Predictions of a model fitted to DFT for possibly hypothetical materials (not first-principles results):

We ran ML-r2SCAN meta-GGA on Yb$_{3}$Si$_{5}$ on a GaN (0001) substrate and found that its interface energy is 1.01 J/m2.

When a (1 0 -5) slab of ordered SnSe$_{0.5}$S$_{1.5}$ [Pm] is calculated with ML-r2SCAN+rVV10, the surface formation energy is 0.42 J/m2.

When Y$_{7}$In$_{7}$W$_{10}$S$_{40}$ [Pnma] is calculated with ML-r2SCAN+rVV10, the formation energy is -1.16 eV/atom.

When 1L phosphorene/IrTe$_{2}$ is calculated with ML-r2SCAN+rVV10 with HSE06 band edges (remark: this method failed a lab check), the n-type Schottky barrier is 1.07 eV.

We ran ML-r2SCAN+U on RaLa$_{2}$Ti$_{3}$WO$_{12}$ [P-1] and found that its effective mass of holes is 5.3 m₀.

We ran ML-r2SCAN meta-GGA on Y$_{2}$Cu$_{8}$Ge$_{4}$O$_{7}$ [Amm2] and found that its direction-averaged coefficient of linear thermal expansion (CLTE) at room temperature is 9.9 10⁻⁶/K.

We ran ML-r2SCAN+rVV10 with HSE06 band edges on a Cu antisite on the S site (Cu$_{\mathrm{S}}$) in CuIrS$_{2}$ [P2/m] (remark: further charges may be stable) and found that its trap level E$_{t}$ − E$_{v}$ (0/-) is 0.69 eV.

When the amorphous HfSiO$_{4}$–IrY interface, with 2 interfacial O atoms per nm² is calculated with ML-r2SCAN meta-GGA (remark: a learned potential made the glass), the work of separation W$_{sep}$ without relaxation is 2.37 J/m2.